These calculated values have been blurred a little, so none is exact.

In this work, the energy of the lowest-lying structure found with net charge -2 and pair distance 4.63 Å, referenced to the closest pair for the N$_\text{O}$-Sc$_\text{Zr}$ complex in monoclinic ZrO$_2$ (P2$_1$/c) at the approximate r²SCAN level is -0.3 eV.
The approximate r²SCAN result for the energy of the lowest-lying structure found with net charge -3 and pair distance 4.5 Å, referenced to the closest pair of Li on Ga's site next to Zn on Ga's site in wurtzite GaN (P63mc) is about -0.4 eV.
The approximate r²SCAN value of the energy of the lowest-lying structure found with net charge -1 and pair distance 3.74 Å, referenced to the closest pair for the Li$_\text{Ga}$-S$_\text{N}$ complex in α-GaN is 0.97 eV.
Entry for the Mg$_\text{Sc}$-Vac$_\text{O}$ complex in C-type Sc$_2$O$_3$: approximate r²SCAN energy of the lowest-lying structure found with net charge +1 and pair distance 4.17 Å, referenced to the closest pair = 0.42 eV.
For the F$_\text{O}$-In$_\text{Sn}$ complex in rutile SnO$_2$ (P4$_2$/mnm), approximate r²SCAN gives the energy of the lowest-lying structure found with net charge 0 and pair distance 4.67 Å, referenced to the closest pair as 0.21 eV.
Within the approximate r²SCAN approximation, the energy of the lowest-lying structure found with net charge -1 and pair distance 4.71 Å, referenced to the closest pair for the Al$_\text{Ge}$-Sn$_\text{Ge}$ complex in alpha-Ge takes the value -0.30 eV.
With approximate r²SCAN, the energy of the lowest-lying structure found with net charge +2 and pair distance 4.4 Å, referenced to the closest pair for P on the C site paired with vanadium on the Si site in 4H-SiC is 0.6 eV.
Our approximate r²SCAN estimate of the energy of the lowest-lying structure found with net charge +4 and pair distance 5.08 Å, referenced to the closest pair for Mo on In's site next to Si on In's site in bixbyite In2O3 (Ia-3) is about 0.66 eV.
Method: approximate r²SCAN; property: energy of the lowest-lying structure found with net charge -2 and pair distance 4.94 Å, referenced to the closest pair; structure: the C$_\text{O}$-Hf$_\text{Zr}$ complex in baddeleyite (ZrO$_2$); value: about 0.05 eV.
For the energy of the lowest-lying structure found with net charge +2 and pair distance 3.93 Å, referenced to the closest pair for the F$_\text{O}$-Sb$_\text{Ge}$ complex in rutile GeO$_2$, the approximate r²SCAN value is about -0.43 eV.
Turning to the F$_\text{O}$-Si$_\text{Ga}$ complex in InGaZnO$_4$ (P2/m, modeled as an ordered alloy), the approximate r²SCAN energy of the lowest-lying structure found with net charge +2 and pair distance 3.94 Å, referenced to the closest pair amounts to about 0.35 eV.
In the approximate r²SCAN description of the As$_\text{C}$-S$_\text{C}$ complex in cubic diamond (C) (remark: As_C–S_C(+3) may not be converged), the energy of the lowest-lying structure found with net charge +3 and pair distance 2.52 Å, referenced to the closest pair is about -1.6 eV.
For the Al$_\text{Ga}$-Cd$_\text{Ga}$ complex in wurtzite GaN (P6$_3$mc), the energy of the lowest-lying structure found with net charge -1 and pair distance 4.5 Å, referenced to the closest pair expected from approximate r²SCAN is 0.0 eV.
The energy of the lowest-lying structure found with net charge 0 and pair distance 4.56 Å, referenced to the closest pair for Cl on O's site next to N on O's site in wurtzite ZnO (P63mc), according to approximate r²SCAN, is 0.0 eV.
With approximate r²SCAN, the energy of the lowest-lying structure found with net charge +1 and pair distance 2.95 Å, referenced to the closest pair for B on C's site next to S on C's site in C (Fd-3m) is 1.21 eV.
